Values estimated by a neural network for known or invented materials (not simulated directly).

Formula  Functional  Remark  Shift in threshold voltage [V]
a-SiO2/a-HfO2 (oxide layer: 75% Sm + 25% B)  ML-DFT (r2SCAN)  a learned potential made the glass; this method failed a lab check; the HfO2 is largely crystalline  -0.404
(Ba,Ti)Ox-inserted amorphous SiO2/HfO2 at a cation dose of 3.6×10¹⁴ cm⁻² (50% Ba, 50% Ti)  ML-DFT (r2SCAN)  a learned potential made the glass; this method failed a lab check; the HfO2 is largely crystalline  -0.776
(Rb,La)Ox-inserted amorphous SiO2/HfO2 at a cation dose of 10.9×10¹⁴ cm⁻² (50% Rb, 50% La)  ML-DFT (r2SCAN)  a learned potential made the glass; this method failed a lab check; the HfO2 is largely crystalline  -1.376
a-SiO2/a-HfO2 (oxide layer: 75% Ge + 25% Nb)  ML-DFT (r2SCAN)  a learned potential made the glass; this method failed a lab check; the HfO2 is largely crystalline  -0.105